Surrogate-model predictions

chalcopyrite MgGeAs₂ (100) on top of orthorhombic PdSe₂ (001); estimated r2SCAN+rVV10; work per unit area to separate the interface into two free surfaces: 0.45 J/m²